{"formula": "C4H10N2O", "sg": "P21/c", "case": "H-site Mn, in the growth regime where the defect forms most readily", "xc": "ML-r²SCAN+rVV10 with HSE06 band edges", "remark": "further charges may be stable", "formation energy (charge +2, Fermi level at VBM) [eV]": -1.02}
{"formula": "TaLi3O4", "sg": "I-43m", "case": "O(i) defect, growth conditions giving the lowest defect formation energy", "xc": "ML-r²SCAN with HSE06 band edges", "remark": "further charges may be stable", "formation energy (charge +2, Fermi level at VBM) [eV]": 0.97}
{"formula": "Be2TeO", "sg": "I-42d", "case": "Te(i) defect, growth conditions giving the lowest defect formation energy", "xc": "ML-r²SCAN with HSE06 band edges", "remark": "further charges may be stable", "formation energy (charge +2, Fermi level at VBM) [eV]": 3.69}
{"formula": "ZrCaGeO5", "sg": "P-1", "case": "N(O) defect, growth conditions giving the lowest defect formation energy", "xc": "ML-r²SCAN with HSE06 band edges", "remark": "further charges may be stable", "formation energy (charge +2, Fermi level at VBM) [eV]": -0.79}
{"formula": "CaSiN2", "sg": "P2_1/c", "case": "Va(N) defect, growth conditions giving the lowest defect formation energy", "xc": "ML-r²SCAN with HSE06 band edges", "remark": "further charges may be stable", "formation energy (charge +2, Fermi level at VBM) [eV]": -1.38}
{"formula": "Mg2SeS", "sg": "P3m1", "case": "Cr on Mg's site, in the growth that favours it most", "xc": "ML-r²SCAN with HSE06 band edges", "remark": "further charges may be stable", "formation energy (charge +2, Fermi level at VBM) [eV]": -0.89}
{"formula": "Cd3Se2O", "sg": "Cc", "case": "Va(Cd) defect, growth conditions giving the lowest defect formation energy", "xc": "ML-r²SCAN+rVV10 with HSE06 band edges", "remark": "further charges may be stable", "formation energy (charge +2, Fermi level at VBM) [eV]": 1.66}
{"formula": "Ag2ZnSiTe4", "sg": "I-4", "case": "V on Zn's site, in the growth that favours it most", "xc": "ML-r²SCAN+rVV10 with HSE06 band edges", "remark": "further charges may be stable", "formation energy (charge +2, Fermi level at VBM) [eV]": 0.99}
{"formula": "ZnCu2SiTe3S", "sg": "Cm", "case": "Va(S) defect, growth conditions giving the lowest defect formation energy", "xc": "ML-r²SCAN with HSE06 band edges", "remark": "further charges may be stable", "formation energy (charge +2, Fermi level at VBM) [eV]": 2.11}
{"formula": "YOF", "sg": "P2_1/c", "case": "S(F) defect, growth conditions giving the lowest defect formation energy", "xc": "ML-r²SCAN with HSE06 band edges", "remark": "further charges may be stable", "formation energy (charge +2, Fermi level at VBM) [eV]": -0.60}
{"formula": "benitoite-type MgKP3O9", "case": "N(O) defect, growth conditions giving the lowest defect formation energy", "xc": "ML-r²SCAN with HSE06 band edges", "remark": "further charges may be stable", "formation energy (charge +2, Fermi level at VBM) [eV]": 2.07}
{"formula": "Al3ScO6", "sg": "R-3", "case": "N on O's site, in the growth that favours it most", "xc": "ML-r²SCAN with HSE06 band edges", "remark": "further charges may be stable", "formation energy (charge +2, Fermi level at VBM) [eV]": -0.46}
{"formula": "BaNdGaO4", "sg": "P212121", "case": "V on Ga's site, in the growth that favours it most", "xc": "ML-r²SCAN with HSE06 band edges", "remark": "further charges may be stable", "formation energy (charge +2, Fermi level at VBM) [eV]": -5.39}
{"formula": "CdHg2MgSe4", "sg": "I-42m", "case": "Va(Hg) defect, growth conditions giving the lowest defect formation energy", "xc": "ML-r²SCAN+rVV10 with HSE06 band edges", "remark": "further charges may be stable", "formation energy (charge +2, Fermi level at VBM) [eV]": 1.31}
{"formula": "BeMgS2", "sg": "Pna2_1", "case": "Mg(i) defect, growth conditions giving the lowest defect formation energy", "xc": "ML-r²SCAN with HSE06 band edges", "remark": "further charges may be stable", "formation energy (charge +2, Fermi level at VBM) [eV]": -2.72}
{"formula": "AgCd2BS4", "sg": "Pmn21", "case": "Ag on Cd's site, in the growth that favours it most", "xc": "ML-r²SCAN with HSE06 band edges", "remark": "further charges may be stable", "formation energy (charge +2, Fermi level at VBM) [eV]": 0.89}
{"formula": "Cd2ZnTe2Se", "sg": "Cmc21", "case": "Te vacancy, in the growth that favours it most", "xc": "ML-r²SCAN+rVV10 with HSE06 band edges", "remark": "further charges may be stable", "formation energy (charge +2, Fermi level at VBM) [eV]": 0.24}
{"formula": "Ga2PoO5", "sg": "Cmcm", "case": "Va(O) defect, growth conditions giving the lowest defect formation energy", "xc": "ML-r²SCAN with HSE06 band edges", "remark": "further charges may be stable", "formation energy (charge +2, Fermi level at VBM) [eV]": -3.29}
{"formula": "MgCdSe2", "sg": "P3m1", "case": "V on Mg's site, in the growth that favours it most", "xc": "ML-r²SCAN+rVV10 with HSE06 band edges", "remark": "further charges may be stable", "formation energy (charge +2, Fermi level at VBM) [eV]": -0.22}
{"formula": "ZnS", "sg": "P63mc", "case": "S on Zn's site, in the growth that favours it most", "xc": "ML-r²SCAN+rVV10 with HSE06 band edges", "remark": "further charges may be stable", "formation energy (charge +2, Fermi level at VBM) [eV]": 1.50}
{"formula": "Pt2Hg2TiLa4O14", "sg": "R3m", "case": "Pt(Hg) defect, growth conditions giving the lowest defect formation energy", "xc": "ML-r²SCAN with HSE06 band edges", "remark": "further charges may be stable", "formation energy (charge +2, Fermi level at VBM) [eV]": -1.39}
{"formula": "MoVNbO6", "sg": "C2/c", "case": "N(O) defect, growth conditions giving the lowest defect formation energy", "xc": "ML-r²SCAN with HSE06 band edges", "remark": "further charges may be stable", "formation energy (charge +2, Fermi level at VBM) [eV]": 1.48}
{"formula": "Al2SrTe4", "sg": "P4/nbm", "case": "Va(Sr) defect, growth conditions giving the lowest defect formation energy", "xc": "ML-r²SCAN+rVV10 with HSE06 band edges", "remark": "further charges may be stable", "formation energy (charge +2, Fermi level at VBM) [eV]": 1.84}
{"formula": "WBi6S12", "sg": "R-3", "case": "Si(S) defect, growth conditions giving the lowest defect formation energy", "xc": "ML-r²SCAN+rVV10 with HSE06 band edges", "remark": "further charges may be stable", "formation energy (charge +2, Fermi level at VBM) [eV]": 0.41}